Q: What does ML-r2SCAN+rVV10 give for trigonal AgLiSc₂Te₄(101̄2) in P3̄m1, no. 164?
A: The specific surface energy is 0.50 J/m^2.

Q: What does ML-r²SCAN give for hexagonal Y₂Al₄O₉(101̄0) in P6₃/mcm, no. 193?
A: The specific surface energy is 1.41 J/m^2.

Task: estimate the ML-r²SCAN result for orthorhombic Sc₅Ga(621) in Cmcm, no. 63.
Answer: specific surface energy 1.28 J/m^2

Q: What does ML-r2SCAN+rVV10 give for monoclinic P₁₆Te₁₇(100) in P2, no. 3?
A: The specific surface energy is 0.19 J/m^2.